ML-r2SCAN+rVV10 with HSE06 band edges predicts that the Co(0001)–LaOBr(001) interface has a φ_Bn of 1.42 eV.
an ML model of a dielectric-dependent hybrid with spin–orbit coupling gives the LaScO3–LaSc0.25In0.75O3 heterointerface, (001) orientation, at the in-plane lattice constant of K0.5Na0.5Nb0.5Sb0.5O3 (remark: this method failed a lab check) a valence band step from LaSc0.25In0.75O3 to LaScO3 of -0.11 eV.
ML-r2SCAN+rVV10 gives single-layer PtTe2 on a VS2 electrode an unrelaxed interfacial cleavage energy of 0.34 J m⁻².
ML-r2SCAN+U predicts that V3O2F13 in #11 has a predicted band-gap energy of 1.74 eV.
ML-r2SCAN with HSE06's shift gives amorphous As33Sb36Se31 (remark: a learned potential made the glass; this method failed a lab check) a predicted optical band gap (Tauc) of 0.67 eV.
ML-r2SCAN+rVV10 gives a-Ta20Te58Se22 (remark: a learned potential made the glass) a dens. of 6.44 g cm⁻³.
ML-r2SCAN predicts that the (211) SnVNb6 surface in #200 has a specific surface energy of 2.22 J m⁻².
ML-r2SCAN predicts that Zn2AgLa3 in #123 has a ħω_p of 3.82 eV.
ML-r2SCAN+rVV10 predicts that I41/amd WB(001) on R3m InSe(0001) (remark: this method failed a lab check) has an interfacial work of separation of 0.62 J m⁻².
ML-r2SCAN+rVV10 predicts that a-Ge18Sb34Te48 (remark: a learned potential made the glass) has a Young's modulus of 24.1 GPa.
ML-r2SCAN+rVV10 predicts that amorphous Ti66Lu24Bi10 oxide (remark: a learned potential made the glass) has a dens. of 5.94 g cm⁻³.
ML-r2SCAN gives amorphous Fe61Mg39 oxynitride with 26% N (remark: a learned potential made the glass) an ε_s of 13.7.
an ML model of the study of adsorption in HSE06 (starting from r2SCAN's structures) predicts that the (130) Al4Ge3 surface in #20 has an OH adsorption energy (HSE06) of -1.41 eV.
ML-r2SCAN gives Al12MnMg16 in #8 a formation energy per atom of -0.01 eV atom⁻¹.
ML-r2SCAN+rVV10 predicts that the Mg(0001)–KBr(110) interface (remark: this method failed a lab check) has an interfacial work of separation of 0.26 J m⁻².
ML-r2SCAN+rVV10 with HSE06 band edges predicts that PtCoO2(0001)/YAlO3(110) (remark: this method failed a lab check) has a φ_Bn of 4.15 eV.
ML-r2SCAN+rVV10 predicts that bilayer FeC2N2S2 (remark: this method failed a lab check) has a work of adhesion of 0.217 J m⁻².
ML-HSE06 gives Fe2Li4Si2SbO10 in #2 an ε_inf of 3.27.
ML-DD-RSH-CAM predicts that a F-for-Se substitution (FSe) in As2Se3 in #14 (remark: further charges may be stable) has an E(+/0) - E_VBM of 1.14 eV.
ML-r2SCAN+rVV10 predicts that a-Ag15Te63Se22 (remark: a learned potential made the glass) has a Young's modulus of 25.6 GPa.
ML-r2SCAN+rVV10 with HSE06 band edges predicts that Ti(0001)/YScO3(001) (remark: this method failed a lab check) has a φ_Bn of 1.73 eV.
ML-r2SCAN predicts that the (11-20) ordered WSe0.8S1.2 surface in #160 has a specific surface energy of 2.00 J m⁻².
an ML model of the study of adsorption in HSE06 (starting from r2SCAN's structures) predicts that the (10-14) Ti4Zr3C3 surface in #164 has a CO adsorption energy (HSE06) of -3.82 eV.
ML-r2SCAN gives AlNbTa6 in #65 a ħω_p of 4.21 eV.
ML-r2SCAN+rVV10 predicts that the VTc(111)/Nb4AlC3(0001) interface (remark: this method failed a lab check) has an interfacial work of separation of 4.65 J m⁻².
ML-HSE06 with spin–orbit coupling gives In0.1875Ga0.8125As/In0.1875Al0.8125As0.1875P0.8125 on GaAs(001) (remark: this method failed a lab check) a valence band step from In0.1875Al0.8125As0.1875P0.8125 to In0.1875Ga0.8125As of 0.85 eV.
ML-r2SCAN predicts that Al4GaNa3O9 in #11 has an ε_inf of 2.91.
ML-r2SCAN predicts that Cu3Co2Al16Sr10C9 in #111 has a formation energy per atom of -0.19 eV atom⁻¹.
ML-r2SCAN+rVV10 predicts that the (110) surface of In32BP31 in P-43m has an E_vac − E_F of 4.75 eV.
ML-r2SCAN+rVV10 gives PdBa5Se4 in #139 a shear modulus of 21.7 GPa.
ML-r2SCAN gives Ta(CN2)N in Pmn21 an ε(0) of 28.0.
ML-r2SCAN+rVV10 with HSE06 band edges gives a PbF2(111)/RbNdSe2(0001) heterostructure (remark: 4f levels left out) a valence band step from RbNdSe2 to PbF2 of -4.40 eV.